Estimated by a model fitted to DFT

cubic Ni<sub>3</sub>Si (100)/tetragonal Nb<sub>4</sub>N<sub>5</sub> (001) by ML-predicted r2SCAN+rVV10 => interfacial work of separation 3.25 J/m²
Ag(001) on Ca-ended CaSnO3(010) (orthorhombic perovskite structure) by ML-predicted r2SCAN+rVV10 (remark: this method failed a lab check: a work of adhesion's change between two substrates) => interfacial work of separation 0.75 J/m²
film of Cu<sub>3</sub>Au (111) on Mo-ended Mo<sub>2</sub>B (001) by ML-predicted r2SCAN+rVV10 (remark: this method has passed no lab check, and failed one on pairs that react) => interfacial work of separation 3.86 J/m²
orthorhombic Pd<sub>3</sub>S (111)/cubic ThP (100) by ML-predicted r2SCAN+rVV10 => interfacial work of separation 2.75 J/m²
cubic TaN (100)/cubic V<sub>3</sub>Sn (100) by ML-predicted r2SCAN+rVV10 => interfacial work of separation 3.29 J/m²
Pm-3m BaSnO3(110) on Fm-3m Rb2PbCl6(110) by ML-predicted r2SCAN+rVV10 => interfacial work of separation 0.77 J/m²
P63/mcm Hf5Ge3(0001) on R-3m Bi(0001) by ML-predicted r2SCAN+rVV10 => interfacial work of separation 1.88 J/m²
cubic Ni (111)/orthorhombic CuSe<sub>2</sub> (101) by ML-predicted r2SCAN+rVV10 => interfacial work of separation 2.37 J/m²
P42/mnm ZnF2(100) on Fm-3m Rb2O(100) by ML-predicted r2SCAN+rVV10 => interfacial work of separation 0.62 J/m²
cubic Nb<sub>3</sub>Ge (111)/rhombohedral Sb (0001) by ML-predicted r2SCAN+rVV10 => interfacial work of separation 2.28 J/m²
Pm-3m Pd3Sn(111) on P63/mmc GaSe(0001) by ML-predicted r2SCAN+rVV10 (remark: this method failed a lab check: work of separation) => interfacial work of separation 0.67 J/m²
cubic InTe (110)/tetragonal CoPt (001) by ML-predicted r2SCAN+rVV10 => interfacial work of separation 2.57 J/m²
cubic Fe<sub>3</sub>Al (100)/rhombohedral CuFeO<sub>2</sub> (01-12) by ML-predicted r2SCAN+rVV10 (remark: this method failed a lab check: work of separation) => interfacial work of separation 2.03 J/m²
TiSi<sub>2</sub> (001) [Fddd]/cubic Co<sub>2</sub>FeAl (100) by ML-predicted r2SCAN+rVV10 => interfacial work of separation 4.46 J/m²
Cmcm HfTe5(021) on Pbcm TlF(001) by ML-predicted r2SCAN+rVV10 (remark: this method failed a lab check: work of separation) => interfacial work of separation 0.26 J/m²
orthorhombic HfTe<sub>5</sub> (010)/hexagonal Ti<sub>2</sub>AlN (10-10) by ML-predicted r2SCAN+rVV10 => interfacial work of separation 0.83 J/m²
cubic LaPt<sub>2</sub> (111)/orthorhombic LaGaO<sub>3</sub> (110) by ML-predicted r2SCAN+rVV10 (remark: this method failed a lab check: work of separation) => interfacial work of separation 2.49 J/m²
orthorhombic HfGe<sub>2</sub> (010)/cubic Ba<sub>3</sub>SnO (110) by ML-predicted r2SCAN+rVV10 => interfacial work of separation 1.17 J/m²
Fm-3m Ni(100) on P4132 Ta3Al2C(100) by ML-predicted r2SCAN+rVV10 => interfacial work of separation 4.71 J/m²
orthorhombic TiB (001)/monoclinic Ni<sub>3</sub>Sn<sub>4</sub> (100) by ML-predicted r2SCAN+rVV10 => interfacial work of separation 3.4 J/m²
tetragonal TaO<sub>2</sub> (101)/cubic ScAl<sub>3</sub> (111) by ML-predicted r2SCAN+rVV10 => interfacial work of separation 2.29 J/m²
P63/mmc LaSeF(0001) on P-62m CaAgP(10-10) by ML-predicted r2SCAN+rVV10 => interfacial work of separation 1.84 J/m²
tetragonal TaAs (001)/cubic Rb<sub>2</sub>Se (111) by ML-predicted r2SCAN+rVV10 (remark: this method failed a lab check: work of separation) => interfacial work of separation 0.64 J/m²
Pm-3m SrMg(100) on Pnnm RuSb2(101) by ML-predicted r2SCAN+rVV10 (remark: this method failed a lab check: work of separation) => interfacial work of separation 2.14 J/m²
film of Mg (0001) on diamond-type C (001) by ML-predicted r2SCAN+rVV10 (remark: this method failed its lab check) => interfacial work of separation 2.37 J/m²
film of Li (110) on corundum-type Ga<sub>2</sub>O<sub>3</sub> (0001) by ML-predicted r2SCAN+rVV10 (remark: this method failed a lab check: a work of adhesion's change between two substrates) => interfacial work of separation 2.57 J/m²
Pnma Cr3C2(001) on I-4 ZnAl2Te4(100) by ML-predicted r2SCAN+rVV10 (remark: this method failed a lab check: work of separation) => interfacial work of separation 1.72 J/m²
Fm-3m NiSi2(110) on Pm-3m Rb3AuO(110) by ML-predicted r2SCAN+rVV10 (remark: this method failed a lab check: work of separation) => interfacial work of separation 0.56 J/m²
W (100) [Im-3m]/cubic Li (110) by ML-predicted r2SCAN+rVV10 => interfacial work of separation 2.28 J/m²
P6422 TaSi2(10-10) on Fm-3m NiSi2(110) by ML-predicted r2SCAN+rVV10 => interfacial work of separation 2.71 J/m²
cubic LaMg<sub>3</sub> (110)/monoclinic InNbO<sub>4</sub> (110) by ML-predicted r2SCAN+rVV10 (remark: this method failed a lab check: work of separation) => interfacial work of separation 2.69 J/m²
film of Rh (001) on Ni<sub>2</sub>B (101) by ML-predicted r2SCAN+rVV10 (remark: this method has passed no lab check, and failed one on pairs that react) => interfacial work of separation 4.61 J/m²